Ho2Ru2O7 pyrochlore by ML-r2SCAN → Debye temperature of the mean phonon frequency 670 K
La2RhAuC (No. 123) by ML-r2SCAN (remark: probably metallic, and in good metals electrons carry most of the heat) → minimum lattice thermal conductivity 0.593 W/(m K)
Ag5Au4Zn2 (No. 2) by ML-r2SCAN → interband ε2 (0.75 eV) 53
LaW6Te8 (No. 148) by ML-r2SCAN → vibrational free energy (50 K) 24.2 meV/atom
BaOsF6 (No. 148) by ML-r2SCAN shifted to the HSE06 gap → onset of direct absorption at 10 per μm 5.94 eV
a-P–Ti–O (27.3 at.% P, 1.4 at.% Ti and 71.2 at.% O) by ML-r2SCAN+rVV10 (remark: a learned potential made the glass) → mean coordination of the cations 4.21
AlInAs2(100) (P-4m2) [zincblende (110)] deposited on CaTa4O11(11-20) (P6322) by ML-r2SCAN+rVV10 → shortest distance across 1.74 Å
ZnBeSi8O8N12H20Cl4 (No. 2) by ML-HSE06+D3 → estimated least direct gap 6.18 eV